Calculated results with some random noise added

o-hafnium dioxide (space group Pca21, No. 29), hafnium-site tantalum next to hafnium-site lanthanum / approximate DFT-HSE06 / charge-state transition level (0/−) referenced to the VBM: 4.77 eV